| Compound | Symmetry | Case | Functional | E_vac − E_VBM [eV] |
|---|---|---|---|---|
| monoclinic Rb2Pa2VPO11 | P2_1 | (001) facet | ML-r²SCAN+rVV10 | 5.62 |
| YAgBi22Al8O48 | Pm | (10-1) surface | ML-r2SCAN | 5.34 |
| orthorhombic LaI2Cl | Cmc2_1 | (010) facet | ML-r²SCAN+rVV10 | 6.66 |
| YIn4N5 | P63mc | (11-20) surface | ML-r2SCAN | 4.85 |
| MoO3 | Pnma | (100) surface | ML-r²SCAN+rVV10 | 8.77 |
| monoclinic Mg2TiGe2S8 | C2/m | (001) facet | ML-r²SCAN+rVV10 | 6.45 |
| monoclinic K2Al2H2O3 | C2/m | (20-1) facet | ML-r2SCAN | 4.58 |
| C9H14N4O3 | Pc | (110) surface | ML-r2SCAN | 5.58 |
| GaGeAsTe | R3m | (11-20) surface | ML-r²SCAN+rVV10 | 5.04 |
| AgBTe2 | I-42d | (110) surface | ML-r²SCAN+rVV10 | 5.16 |
| tetragonal KNaTa2O6 (potassium sodium tantalum oxide) | P4/mmm | (001) facet | ML-r2SCAN | 5.15 |
| monoclinic HgMgAl4O8 (mercury magnesium aluminum oxide) | P2_1 | (001) facet | ML-r2SCAN | 6.84 |
| monoclinic BaSrBiPO6 | Pc | (010) facet | ML-r2SCAN | 5.41 |
| rhombohedral CaSn4Se5 (calcium tin selenide) | R-3m | (01-15) facet | ML-r²SCAN+rVV10 | 4.17 |
| triclinic MgFeSe2 (magnesium iron selenide) | P1 | (101) facet | ML-r2SCAN | 4.98 |
| rhombohedral BaY2ReIrH12 | R3m | (11-20) facet | ML-r2SCAN | 3.79 |